ML-r2SCAN predicts that Zn₄TeSe₂S [I-42m] has a static dielectric constant of 9.8.

ML-r2SCAN+rVV10 gives Na₆LiSc₁₄P₇O₁₄ [R3] a shear modulus of 59 GPa.